Calculated results with some random noise added

Calculations on vacancy-mediated N_O (V_O partner) in the +1 charge state in Al2O3 (space group C2/m) (θ-phase) with approximate r2SCAN yield a hopping barrier for long-range diffusion (along [0 1 0]) of 2.72 eV.
Calculations on interstitial Zn diffusion in GeO2 (space group P3121) (α-quartz, charge +2) with approximate r2SCAN yield a long-range migration barrier (along [0 0 1]) of 0.6 eV.
Calculations on N(Se) diffusing via V(Se) in the -1 charge state in ZnSe (space group F-43m) (zinc-blende) with approximate r2SCAN yield an activation energy for migration (in all three dimensions) of 2.9 eV.
Calculations on Li_i in charge state +1 in rutile TiO2 with approximate r2SCAN (remark: The lowest form's or the saddle's largest moves, in the smaller cell and then in HSE06, add up to over 0.8 Å, so HSE06's value is less sure) yield a migration barrier (along [0 0 1]) of 0.27 eV.
Calculations on Ni interstitial in the 0 charge state in bulk 2H-WSe2 with approximate r2SCAN yield an energy barrier for diffusion (excluding formation) (within the (0 0 1) plane) of 0.97 eV.
Calculations on migration of interstitial sulfur in Y2O3 (space group Ia-3) (bixbyite, charge -2) with approximate HSE06 (remark: In r2SCAN a form with the displaced host atom further from the guest, or the host further rearranged, lies up to 1.1 eV below the lowest compact form) yield a rate-limiting migration barrier (in all three dimensions) of 1.57 eV.